Machine-learning estimates, not calculations

{"compound": "ferroelectric orthorhombic hafnium(IV) oxide", "system": "Sr-Fe pair (Sr_{Hf}–Fe_{i})", "method": "ML-HSE", "remark": "shallow levels aren't counted", "transition level above valence band (0/-1) [eV]": 3.07}